crystal	space group	functional	max. phonon frequency [cm⁻¹]
L21 Ni2MnGa	-	ML-r²SCAN	271
Ca2Sn3O8	R-3m, #166	ML-r²SCAN	664
ordered MoSe1.5S0.5	P-6m2, #187	ML-r2SCAN+rVV10	428
BiZnInSe4	Imma	ML-r²SCAN	224
Ga2ZnF12	P-1, #2	ML-r2SCAN+rVV10	760
MgGaO3	P-1, #2	ML-r2SCAN+U	840
LaTeO4	P2/c	ML-r2SCAN+U	733
RaTi6O13	P-1	ML-r²SCAN	865
Be2BiInO6	P2_1/c, #14	ML-r²SCAN	917
Sr2Mg3O5	P-1, #2	ML-r2SCAN+U	690
LuRu2O6	Cm, #8	ML-r2SCAN+U	757
Bi2Se2O	R-3m	ML-r2SCAN+rVV10	436